Estimated by a model fitted to DFT

## β-Ga2O3 (C2/m), Se on the O sublattice directly beside one Al atom in place of a host Ga atom
ML-estimated HSE06 results
charge-conserving binding energy for Al_Ga(0) + Se_O(+4) + 2 h⁺ → Al_Ga–Se_O(+6): 0.41 eV

## monoclinic HfO2, Cu_i-K_i complex
ML-predicted HSE06 results
remark: shallow levels aren't counted
position of the +3/+2 level above the VBM: 2.14 eV